ML estimates for materials that may not exist

- Ba₃ClF₅ in P4/nmm, (110) surface: ML-r2SCAN meta-GGA specific surface energy 0.42 J m⁻²
- Ta₂VPt in P4₂/mmc: ML-r2SCAN meta-GGA elastic shear modulus 111 GPa
- BiOF in R3, S replacing F (S_F): ML-DD-RSH-CAM (remark: further charges may be stable) (0/−1) defect level above the top of the valence band 2.40 eV
- amorphous Si64Al29Mg7 oxide: ML-HSE06 hybrid DFT (remark: a learned potential made the glass) predicted Eg including tail states 5.79 eV
- Y2Hf2O5S2 in I4/mmm: ML-r2SCAN meta-GGA static dielectric constant κ 14.3
- a-ZrO₂/largely disordered LaTi interface: ML-r2SCAN meta-GGA (remark: a learned potential made the glass; this method failed a lab check) effective work function 3.51 eV
- CsRbSnTeS₂ in C2/m, As replacing Te (As_Te), in the growth that favours it most: ML-r²SCAN with HSE06 band edges (remark: further charges may be stable) defect formation energy with EF halfway between the VBM and CBM 1.14 eV
- amorphous Ba₁₈.₈Al₁₄Si₁₀.₉O₄₅.₆N₁₀.₇: ML-r²SCAN with HSE06's shift (remark: a learned potential made the glass; this method failed a lab check) predicted Tauc gap 4.20 eV
- Ti₄NbC₃ in P3̄1m: ML-r2SCAN meta-GGA formation energy from the elements -0.77 eV/atom
- LuNb₂AgS₂O₅ in Amm2: ML-r²SCANh (remark: without LO-TO splitting) ω_max(Γ) 855 cm-1
- AgMg2InS4 in I-42m, Li on Mg's site, in the growth that favours it most: ML-r²SCAN with HSE06 band edges (remark: further charges may be stable) defect formation energy with EF halfway between the VBM and CBM 0.36 eV
- ScInS₂ in R3̄m, neutral In monovacancy (V_In), In-rich: ML-r2SCAN meta-GGA E_f 0.11 eV
- amorphous Si12Ge5Se83: ML-r²SCAN with HSE06's shift (remark: a learned potential made the glass; this method failed a lab check) predicted Tauc gap 1.67 eV
- Ni3Sn4 on InGaP2(110): ML-r²SCAN with HSE06 band edges (remark: this method failed a lab check) electron barrier height 0.93 eV
- Ba₈Ta₁₄WTcO₄₈ in P312: ML-r²SCANh (remark: without LO-TO splitting) ω_max(Γ) 854 cm-1
- LiTl₂PaTe₄ in P2/m: ML-r²SCAN and r²SCAN+rVV10 static dielectric constant κ 27.7
- YPd₂ in Fd3̄m, (100) surface: ML-r2SCAN meta-GGA work function Φ 3.46 eV
- monoclinic BiVO₄(010) on orthorhombic AlInN₂(100) [wurtzite (11-20)]: ML-r²SCAN+rVV10 with HSE06 band edges valence band offset (BiVO₄ relative to AlInN₂) -0.55 eV
- amorphous Si-Ba-Mg-La-O (cation ratio Si:Ba:Mg:La = 47:39:7:7): an ML model of a learned potential density (d) 4.03 g/cm3
- Tl₄In₃AlS₈ in P6₃/mmc: ML-HSE06 hybrid DFT predicted VBM–CBM gap 1.01 eV
- PtZn₅ in Cmmm: ML-r2SCAN meta-GGA bulk modulus 128 GPa
- Y4InPdRh2 in P63mc, neutral Rh vacancy, Rh-rich: ML-r2SCAN meta-GGA E_f 1.69 eV
- full-Heusler Co₂CrGe, (110) surface: ML-RPBE adsorption energy of OH calculated with the RPBE functional -0.64 eV
- NiGeO₃ in R3̄: ML-r²SCAN+U and HSE06 static dielectric constant κ 10.4